{"formula": "R-3m BaTiF6(11-20) on I41/a NbO2(101)", "xc": "ML-r²SCAN+rVV10 with HSE06 band edges", "valence band offset ΔEv (positive if lower in NbO2) [eV]": -5.30}
{"formula": "LiBr (100)/ZnF2 (101), lattice match 3", "xc": "ML-r²SCAN+rVV10 with HSE06 band edges", "valence band offset ΔEv (positive if lower in ZnF2) [eV]": 2.54}
{"formula": "Ga2AsP (112) [zincblende (110)]/V2O5 (001)", "xc": "ML-r²SCAN+rVV10 with HSE06 band edges", "valence band offset ΔEv (positive if lower in V2O5) [eV]": 2.32}
{"formula": "Fd-3m Si(111) on I41/amd ZrSiO4(100)", "xc": "ML-r²SCAN+rVV10 with HSE06 band edges", "valence band offset ΔEv (positive if lower in ZrSiO4) [eV]": 4.55}
{"formula": "K3AuO (110)/GeAsSe (001)", "xc": "ML-r²SCAN+rVV10 with HSE06 band edges", "valence band offset ΔEv (positive if lower in GeAsSe) [eV]": 1.25}
{"formula": "Sr3P4 (110)/YFeO3 (001)", "xc": "ML-r²SCAN+rVV10 with HSE06 band edges", "valence band offset ΔEv (positive if lower in YFeO3) [eV]": 2.14}
{"formula": "LaOF (101)/cubic ZrO2 (111)", "xc": "ML-r²SCAN+rVV10 with HSE06 band edges", "valence band offset ΔEv (positive if lower in ZrO2) [eV]": 0.18}
{"formula": "SiC2N4 (100)/rhombohedral Ga2O3 (0001)", "xc": "ML-r²SCAN+rVV10 with HSE06 band edges", "valence band offset ΔEv (positive if lower in Ga2O3) [eV]": 0.65}
{"formula": "P4/nmm SnO(001) on I-42d CuGaSe2(101)", "xc": "ML-r²SCAN+rVV10 with HSE06 band edges", "valence band offset ΔEv (positive if lower in CuGaSe2) [eV]": 0.57}
{"formula": "SrTiO3 (110)/HgCdTe2 (100) [zincblende (110)]", "xc": "ML-r²SCAN+rVV10 with HSE06 band edges", "valence band offset ΔEv (positive if lower in HgCdTe2) [eV]": -2.35}
{"formula": "KMgF3 (110)/TaON (100)", "xc": "ML-r²SCAN+rVV10 with HSE06 band edges", "valence band offset ΔEv (positive if lower in TaON) [eV]": -3.89}
{"formula": "CeO2 (111)/rhombohedral Al2O3 (01-12)", "xc": "ML-r²SCAN+rVV10 with HSE06 band edges", "valence band offset ΔEv (positive if lower in Al2O3) [eV]": 0.14}
{"formula": "ScAuSn (110)/MoSe2 (0001)", "xc": "ML-r²SCAN+rVV10 with HSE06 band edges", "valence band offset ΔEv (positive if lower in MoSe2) [eV]": 1.00}
{"formula": "Bi2GeTe4 (0001)/cubic ZrO2 (111)", "xc": "ML-r²SCAN+rVV10 with HSE06 band edges", "valence band offset ΔEv (positive if lower in ZrO2) [eV]": 2.68}
{"formula": "Sr3BiN (100)/monoclinic Al2O3 (100)", "xc": "ML-r²SCAN+rVV10 with HSE06 band edges", "valence band offset ΔEv (positive if lower in Al2O3) [eV]": 4.46}
{"formula": "RbAgO (100)/Al4C3 (0001), lattice match 2", "xc": "ML-r²SCAN+rVV10 with HSE06 band edges", "valence band offset ΔEv (positive if lower in Al4C3) [eV]": -1.48}